# Output of a DFT surrogate for possibly hypothetical materials

[ML-DFT (r2SCAN)] B2Mn5Ta3 (R-3): bulk elastic modulus = 190 GPa
[ML-DFT (r2SCAN)] BrC4IS2Sc8 (Pmm2): bulk elastic modulus = 102 GPa
[ML-r²SCAN+rVV10] C21H15ClO (Cc): bulk elastic modulus = 11.4 GPa
[ML-DFT (r2SCAN)] Mn7B3S6 (P63/mmc): bulk elastic modulus = 68 GPa
[ML-DFT (r2SCAN)] NdNiSi2 (Cmcm): bulk elastic modulus = 123 GPa
[ML-DFT (r2SCAN)] SrPt3Si2 (P63/mmc): bulk elastic modulus = 122 GPa
[ML-DFT (r2SCAN)] Co8Rh2Pt (C2/m): bulk elastic modulus = 218 GPa
[ML-DFT (r2SCAN)] CrRu2Sn (P2): bulk elastic modulus = 204 GPa